| Compound | Method | Remark | ΔE_c (second layer relative to the first layer) [eV] |
|---|---|---|---|
| junction between Hg0.5Zn0.5S0.625Te0.375 and CdS (substrate: InAs(110)) | ML-HSE06 with spin–orbit coupling | this method failed a lab check | 0.32 |
| junction between AlAs and In0.5Al0.375Ga0.125P (substrate: GaAs(001)) | ML-HSE06 with spin–orbit coupling | this method failed a lab check | 0.08 |
| AlAs/AlAs0.8125Sb0.1875 on In0.25Ga0.75As(110) | ML-HSE06 with spin–orbit coupling | this method failed a lab check | -0.03 |
| junction between AlP and HgxZn1−xSe (x = 0.375) (substrate: AlAs(110)) | ML-HSE06 with spin–orbit coupling | this method failed a lab check | -0.60 |
| junction between In0.0625Al0.1875Ga0.75As and InxAl1−xAs (x = 0.25) (substrate: In0.625Al0.375As(001)) | ML-HSE06 with spin–orbit coupling | this method failed a lab check | 0.50 |
| In0.8125Ga0.1875As0.9375Sb0.0625/In0.1875Al0.5Ga0.3125As on InP(110) | ML-HSE06 with spin–orbit coupling | this method failed a lab check | 0.54 |
| junction between In0.25Ga0.75As0.1875Sb0.8125 and In0.625Ga0.375As0.4375Sb0.5625 (substrate: GaAs(001)) | ML-HSE06 with spin–orbit coupling | this method failed a lab check | -0.25 |
| junction between Si0.875Ge0.03125Sn0.09375 and Si1−xGex (x = 0.03125) (substrate: Si0.5Ge0.5(110)) | ML-HSE06 with spin–orbit coupling | this method failed a lab check | -0.07 |
| junction between InP and InxGa1−xP (x = 0.375) (substrate: InAs0.25P0.75(001)) | ML-HSE06 with spin–orbit coupling | this method failed a lab check | 0.15 |
| junction between HgxZn1−xSe (x = 0.25) and AlAs1−xSbx (x = 0.625) (substrate: InAs(110)) | ML-HSE06 with spin–orbit coupling | this method failed a lab check | 1.25 |
| Zn0.3125Mg0.6875S/MgS0.875Te0.125 on Zn0.25Mg0.75S(110) | ML-HSE06 with spin–orbit coupling | this method failed a lab check | 0.15 |
| junction between Si1−xGex (x = 0.75) and In0.125Al0.375Ga0.5As (substrate: Zn0.52Cd0.48Se(001)) | ML-HSE06 with spin–orbit coupling | this method failed a lab check | 0.31 |
| junction between In0.4375Ga0.5625As0.625Sb0.375 and InxAl1−xAs (x = 0.3125) (substrate: InP(001)) | ML-HSE06 with spin–orbit coupling | this method failed a lab check | 0.57 |
| Zn0.8125Mg0.1875S0.125Se0.875/Al0.125Ga0.875As on GaAs(001) | ML-HSE06 with spin–orbit coupling | this method failed a lab check | -0.03 |
| junction between AlSb and GaAs1−xSbx (x = 0.9375) (substrate: In0.5625Al0.4375Sb(001)) | ML-HSE06 with spin–orbit coupling | this method failed a lab check | -0.75 |
| junction between AlP and HgxCd1−xSe (x = 0.25) (substrate: InAs0.3125P0.6875(110)) | ML-HSE06 with spin–orbit coupling | this method failed a lab check | -0.64 |
| junction between AlxGa1−xAs (x = 0.75) and AlxGa1−xAs (x = 0.1875) (substrate: Ge(110)) | ML-HSE06 with spin–orbit coupling | this method failed a lab check | -0.09 |
| junction between AlxGa1−xSb (x = 0.125) and InxAl1−xSb (x = 0.0625) (substrate: In0.25Ga0.75As(001)) | ML-HSE06 with spin–orbit coupling | this method failed a lab check | -0.20 |
| junction between GaAs and In0.25Al0.75As0.875Sb0.125 (substrate: In0.125Al0.875As(001)) | ML-HSE06 with spin–orbit coupling | this method failed a lab check | 0.33 |
| junction between InxGa1−xAs (x = 0.75) and GaAs1−xSbx (x = 0.5) (substrate: In0.75Ga0.25As(001)) | ML-HSE06 with spin–orbit coupling | this method failed a lab check | 0.51 |
| InP0.0625Sb0.9375/In0.1875Al0.8125As0.375P0.3125Sb0.3125 on In0.375Ga0.625As(001) | ML-HSE06 with spin–orbit coupling | this method failed a lab check | 0.45 |
| junction between InAs and InxAl1−xAs (x = 0.625) (substrate: InP(110)) | ML-HSE06 with spin–orbit coupling | this method failed a lab check | 0.47 |
| junction between Al0.25Ga0.75As0.5P0.5 and Hg0.0625Cd0.8125Mg0.125S0.8125Se0.1875 (substrate: GaAs0.6875Sb0.3125(001)) | ML-HSE06 with spin–orbit coupling | this method failed a lab check | -0.71 |
| junction between In0.75Ga0.25As0.875P0.125 and InxGa1−xAs (x = 0.75) (substrate: GaSb(001)) | ML-HSE06 with spin–orbit coupling | this method failed a lab check | -0.05 |